Neural-network predictions for materials that may not exist (not calculations).

Calculations on triclinic BiMnO(PO4) in P-1, no. 2 with ML-HSE06, on the structure from r2SCAN+U yield an optical permittivity ε_opt of 3.61.